Within ML-r²SCAN, Mn3Co6Cu16Ge12 (space group R3m) is found to have an electron-phonon resistivity at 300 K of 37.3 uOhm cm. The (201) surface of B6FeRh (space group P4/mmm) was studied in ML-r²SCAN, where its workfunction equals 4.98 eV.